formula  theory  remark  hole barrier from the first layer into the second [eV]
β-AlIn0.5Ga0.5O3/β-(In0.25Ga0.75)2O3 heterojunction (substrate: β-Ga2O3(010))  an ML model of a dielectric-dependent hybrid with spin–orbit coupling  this method failed a lab check  -0.09